Rough figures, taken from calculations and perturbed at random.

The approximate r2SCAN (Ansatz, unrelaxed) number for the electron SBH shift of substitutional As on Si site 1 of plane 2, with 4 Si nearest neighbors, in sample 21 of an amorphous Ti0.50Si0.50 contact to Si is -0.46 eV.
Density functional theory with approximate r2SCAN (VASP, unrelaxed) puts the electron SBH shift for substitutional Ga on Si site 4 of plane 3, with 4 Si nearest neighbors, in sample 3 of an amorphous Co0.50Si0.50 contact to Si at about 0.46 eV.
The value we adopt for the approximate r2SCAN (VASP, relaxed) electron SBH shift of substitutional B on Si site 1 of plane 4, with 4 Si nearest neighbors, in sample 1 of an amorphous Ti0.50Si0.50 contact to Si is about 0.5 eV.
With exchange and correlation described by approximate r2SCAN (VASP, relaxed), the electron SBH shift for sample 3 of the Al-doped a-Pt0.50Si0.50/Si contact (dopant on Si site 10 of the film, coordination shell of 5 Pt) is 0.0 eV.
For the In_Si defect coordinated to 1 Zr and 4 Si at site 4 in plane 2 of Si/a-Zr0.50Si0.50 junction sample 3, approximate r2SCAN (VASP, relaxed, spin orbit: False) gives the electron SBH shift as 0.3 eV.
If you need the electron SBH shift for sample 13 of the S-doped a-Ti0.50Si0.50/Si contact (dopant on Si site 12 of the film, coordination shell of 7 Ti), approximate r2SCAN (VASP, relaxed) gives about 0.06 eV.
